Machine-learning estimates, not calculations

We ran estimated r2SCAN+rVV10 on orthorhombic SrZnO₂(001) on top of hexagonal BaNiO₃(101̄0) and found that its W_sep is 1.1 J/m2.
When orthorhombic WTe₂(001) on top of cubic LaCd(110) is calculated with estimated r2SCAN+rVV10, the W_sep is 1.09 J/m2.